Estimates for ideal, clean interfaces

Q: What does ML-predicted r2SCAN+rVV10 give for Pnma Co2Si(101) on P-421m BaSe3(101) (remark: this method failed a lab check: work of separation)?
A: The ideal work of separation (W_sep) is 2.39 J m⁻².

Q: What does ML-predicted r2SCAN+rVV10 give for an YbSi2(11-21)/LiF(100) junction (remark: this method failed a lab check: work of separation)?
A: The ideal work of separation (W_sep) is 0.57 J m⁻².